Neither calculated nor measured, every value below is a machine-learned model's estimate of what the named method would find. Some random noise has been added.

For the first-neighbour pair formed by As at a site normally held by Ge and Ni at an interstitial site in SiGe, ordered as zinc blende (the real alloy is random) (remark: all defects neutral), we find the estimated HSE06 binding energy to be 0.4 eV.
As for IrSi(011) (MnP structure) coated with Ru(0001), with N at a coverage of 0.50 ML at the boundary (remark: this method has passed no lab check, and failed one on pairs that react), the relaxed interfacial work of separation with estimated r2SCAN+rVV10 comes out at 2.4 J/m².
Checked the estimated HSE06 defect binding energy (pair and separate parts all uncharged, positive means bound) for a vacancy on the Ga sublattice adjacent to substitutional Bi on the Sb site in zinc-blende GaSb and got 0.2 eV.
Question: For an interface between amorphous HfO2 and Si(001) containing an interstitial C atom (remark: an idealized interface; a learned potential made the glass), what is the segregation energy (negative when the best interface site is more stable than a site inside the semiconductor) in estimated r2SCAN? Answer: -0.2 eV.
Q: What is the estimated HSE06 total complex binding energy (summed formation energies of the neutral constituents minus that of the neutral cluster) for a dopant-vacancy complex of composition BeZnV in Si (Fd-3m)? A: about 3.5 eV.
The estimated r2SCAN value of the film-substrate work of separation (including relaxation, with the impurity remaining on the surface where it is more stable) for an interface holding C at 1.23 monolayer coverage between Ag(001) and HfGeO4(001) (scheelite structure) (remark: not checked against measurements) is 0.2 J/m2.
